Source of all values: a machine-learned model estimating the named method's output, not calculations or measurements. Some random noise has been added.

For the neutral-pair binding energy (positive when the pair is more stable than its separate neutral parts) of the Si_O substitutional defect and a single Se atom replacing O in adjacent positions in the anatase TiO2 lattice, estimated HSE06 yields about -0.8 eV.
Note on the first-neighbour pair formed by Al at an interstitial site and the Zn_i defect in bulk hexagonal BN: neutral-pair binding energy with estimated HSE06 is 3.2 eV.
With the estimated HSE06 functional, the binding energy (drop in energy from two distant neutral defects to one neutral pair) for Cr on the Zn sublattice next to Ru at a site normally held by Zn in wurtzite ZnO works out to 1.8 eV.
The estimated HSE06 result for the association energy (energy released on pairing, with all species neutral) of the 1NN complex of a single S interstitial with substitutional Bi on the O site in rutile SnO2 is 2.02 eV.
Estimated HSE06 predicts the defect-pair binding energy for the 1NN complex of an extra Al atom on the monolayer with the Mg_W substitutional defect in monolayer WSe2 (remark: all defects neutral) to be 2.0 eV.
With estimated HSE06, the binding energy (energy released when two neutral defects form a neutral pair) for Se on the Te sublattice and Na occupying one Cd site on neighbouring sites in CdTe is 0.67 eV.
